Surrogate-model predictions

crystal & theory & remark & ideal work of separation [J m-2] \\
\hline
cubic iridium(111) on trigonal erbium oxyselenide (0001) & ML-predicted r²SCAN+rVV10 & this method failed a lab check: work of separation & 1.56 \\
cubic TiIr$_{3}$(100) on L21 Co$_{2}$MnGe(100) & ML-predicted r²SCAN+rVV10 & - & 6.22 \\
tetragonal dititanium nitride (110) on cubic rubidium hexachloroplatinate (111) & ML-predicted r²SCAN+rVV10 & this method failed a lab check: work of separation & 2.19 \\
cubic iron(100) on hexagonal Nb$_{2}$AlC(10$\bar{1}$0) & ML-predicted r²SCAN+rVV10 & - & 2.83 \\
Ba(110) on TiSi2(010) (C54 structure) & ML-predicted r²SCAN+rVV10 & this method has passed no lab check, and failed one on pairs that react & 1.99 \\
I4/mmm WSi2(101) on P63/mmc WB2(0001) & ML-predicted r²SCAN+rVV10 & - & 4.79 \\
cubic yttrium dihydride (111) on bcc niobium(111) & ML-predicted r²SCAN+rVV10 & - & 2.02 \\
tetragonal Sr$_{4}$P$_{2}$O(001) on rhombohedral gallium fluoride (10$\bar{1}$4) & ML-predicted r²SCAN+rVV10 & - & 1.44 \\
cubic yttrium monoselenide (100) on β-K$_{2}$SO$_{4}$(001) & ML-predicted r²SCAN+rVV10 & this method failed a lab check: work of separation & 0.4 \\
gallium(010) on top of TaN-terminated tantalum nitride (11$\bar{2}$1) (ε-TaN type) & ML-predicted r²SCAN+rVV10 & this method has passed no lab check, and failed one on pairs that react & 2.3 \\
monoclinic Ni$_{3}$Sn$_{4}$(20$\bar{1}$) on D03 LaMg$_{3}$(100) & ML-predicted r²SCAN+rVV10 & - & 2.4 \\
hcp osmium(10$\bar{1}$0) on rhombohedral NaScO$_{2}$(0001) & ML-predicted r²SCAN+rVV10 & this method failed a lab check: work of separation & 0.78 \\
scandium(0001) on top of silica(100) (rutile type) & ML-predicted r²SCAN+rVV10 & this method failed a lab check: a work of adhesion's change between two substrates & 2.06 \\
P-31m PbSb2O6(11-20) on Pnma SrCaSn(100) & ML-predicted r²SCAN+rVV10 & - & 2.32 \\
hexagonal cadmium(0001) on orthorhombic hafnium pentatelluride (010) & ML-predicted r²SCAN+rVV10 & - & 0.37 \\
cubic Cu$_{3}$Au(110) on rhombohedral zinc hexafluorostannate (01$\bar{1}$2) & ML-predicted r²SCAN+rVV10 & this method failed a lab check: work of separation & 0.62 \\
La(111) on OsB2(110) (ruthenium diboride structure) & ML-predicted r²SCAN+rVV10 & this method has passed no lab check, and failed one on pairs that react & 3.28 \\
orthorhombic titanium digermanide (010) on cubic cesium fluoride (100) & ML-predicted r²SCAN+rVV10 & this method failed a lab check: work of separation & 0.29 \\
Pm-3m HoRh(100) on P42/mnm CoGa3(001) & ML-predicted r²SCAN+rVV10 & - & 3.86 \\
hexagonal niobium nitride (10$\bar{1}$1) on cubic copper niobium selenide (110) & ML-predicted r²SCAN+rVV10 & this method failed a lab check: work of separation & 1.71 \\
orthorhombic chrome carbide (001) on orthorhombic Ba$_{2}$PdF$_{6}$(100) & ML-predicted r²SCAN+rVV10 & this method failed a lab check: work of separation & 1.34 \\
β′-NbRu(101) on hexagonal manganese arsenide (10$\bar{1}$0) & ML-predicted r²SCAN+rVV10 & - & 2.77 \\
cubic beryllium selenide (110) on tetragonal magnesium fluoride (110) & ML-predicted r²SCAN+rVV10 & - & 0.41 \\
Fm-3m Cu(100) on F-43m CuBr(111)A & ML-predicted r²SCAN+rVV10 & this method failed a lab check: work of separation & 1.2 \\
tantalum nitride (10$\bar{1}$0) [P$\bar{6}$m2] on orthorhombic GaO$_{2}$H(100) & ML-predicted r²SCAN+rVV10 & this method failed a lab check: work of separation & 1.01 \\
orthorhombic diniobium carbide (100) on α-B$_{6}$O(10$\bar{1}$1) & ML-predicted r²SCAN+rVV10 & this method failed a lab check: work of separation & 3.65 \\
δ-Ni$_{2}$Si(100) on trigonal germanium dioxide (01$\bar{1}$1) & ML-predicted r²SCAN+rVV10 & this method failed a lab check: work of separation & 2.38 \\
P-3m1 Ag2F(10-10) on P-6m2 TaN(11-20) & ML-predicted r²SCAN+rVV10 & - & 2.82 \\
hexagonal molybdenum mononitride (10$\bar{1}$1) on tetragonal Zr$_{5}$Te$_{4}$(100) & ML-predicted r²SCAN+rVV10 & - & 1.35 \\
orthorhombic Pd$_{3}$S(111) on orthorhombic barium hydride (001) & ML-predicted r²SCAN+rVV10 & this method failed a lab check: work of separation & 1.93 \\
cubic iridium(100) on rhombohedral yttrium oxyfluoride (0001) & ML-predicted r²SCAN+rVV10 & this method failed a lab check: work of separation & 0.47 \\
orthorhombic nickel monosilicide (111) on cubic copper(I) iodide (100) & ML-predicted r²SCAN+rVV10 & this method failed a lab check: work of separation & 1.15 \\